{"formula": "K₄Be₃(PO₄)₃Cl", "sg": "P4̄3n", "xc": "ML-r²SCAN", "electronic polarizability volume [Å³ per formula unit]": 25}